Machine-learning estimates, not calculations

Compound; Method; Remark; Work of separation [J/m²]
Ni2In3(01-11)/Nb3Pt(111) stack; ML-estimated r2SCAN+rVV10; -; 3.21
Ti2O3(0001)/Pd5B2(201) stack; ML-estimated r2SCAN+rVV10; -; 2.63
ZnCl2(010)/PbSe(100) stack; ML-estimated r2SCAN+rVV10; -; 0.63
Ce(001)/Mo2N(100) interface; ML-estimated r2SCAN+rVV10; this method has passed no lab check, and failed one on pairs that react; 3.24
Mg2Ge(111)/ZrSe3(001) stack; ML-estimated r2SCAN+rVV10; -; 0.92
TmN(100)/PbSe(100) stack; ML-estimated r2SCAN+rVV10; -; 0.67
P42/mnm RuO2(100) on Pnma GaO2H(100); ML-estimated r2SCAN+rVV10; this method failed a lab check: work of separation; 2.07
Sc(0001)/SnO2(101) interface; ML-estimated r2SCAN+rVV10; this method failed a lab check: a work of adhesion's change between two substrates; 6.82
SrZnO2(001)/BeS(111)B stack; ML-estimated r2SCAN+rVV10; -; 1.71
TiAl3(101)/SrNb2O6(011) stack; ML-estimated r2SCAN+rVV10; this method failed a lab check: work of separation; 1.24
TiH2(101)/Ni3Sn4(100) stack; ML-estimated r2SCAN+rVV10; -; 2.28
LaZn5(10-10)/Gd2BiO2(001) stack; ML-estimated r2SCAN+rVV10; -; 2.28
MnO(100)/NaCl(100) stack; ML-estimated r2SCAN+rVV10; -; 0.4
P63/mcm Hf5Ge3(10-10) on Fm-3m Rh2P(110); ML-estimated r2SCAN+rVV10; -; 4.07
CrSb(0001)/PbS(110) stack; ML-estimated r2SCAN+rVV10; this method failed a lab check: work of separation; 1.18
RuB2(110)/PrScO3(100) stack; ML-estimated r2SCAN+rVV10; this method failed a lab check: work of separation; 2.04
SrMg2Bi2(0001)/FeBO3(0001) stack; ML-estimated r2SCAN+rVV10; -; 1.46
PtSb(10-11)/K2PdCl6(110) stack; ML-estimated r2SCAN+rVV10; this method failed a lab check: work of separation; 0.93
InGaP2(112) [zincblende (110)]/AlP(110) stack; ML-estimated r2SCAN+rVV10; -; 2.11
Fm-3m Co2MnSn(100) on Fm-3m Ag(100); ML-estimated r2SCAN+rVV10; -; 3.23
I4/mcm Mo5Ge3(101) on Im-3m Nb(110); ML-estimated r2SCAN+rVV10; -; 4.32
TiSb2(110)/V3Sb(100) stack; ML-estimated r2SCAN+rVV10; -; 2.75
Fd-3m ZrMo2(110) on Cmcm BaPd(010); ML-estimated r2SCAN+rVV10; -; 1.93
Zr3Te(100)/LaRu2(110) stack; ML-estimated r2SCAN+rVV10; -; 3.63
Th(100)/HfO2(010) (Pbca) stack; ML-estimated r2SCAN+rVV10; this method failed a lab check: work of separation; 2.59
Al(001)/S-terminated Ti2SC(0001) interface; ML-estimated r2SCAN+rVV10; this method has passed no lab check, and failed one on pairs that react; 1.72
P63/mcm Y5Ge3(10-10) on P-3m1 BaMg2As2(10-11); ML-estimated r2SCAN+rVV10; this method failed a lab check: work of separation; 1.39
Mo5Ge3(101)/Sr3SiO5(110) stack; ML-estimated r2SCAN+rVV10; this method failed a lab check: work of separation; 1.41
R32 Ni3S2(10-11) on Fm-3m VH2(110); ML-estimated r2SCAN+rVV10; -; 2.18
P63/mmc RhTe(10-11) on Fm-3m Pt(100); ML-estimated r2SCAN+rVV10; -; 2.75
Sc(0001)/Sc-terminated ScB2(0001) interface; ML-estimated r2SCAN+rVV10; this method has passed no lab check, and failed one on pairs that react; 2.77
Ag(111)/β-silicon nitride-structured Si3N4(0001) interface; ML-estimated r2SCAN+rVV10; this method failed its lab check; 1.01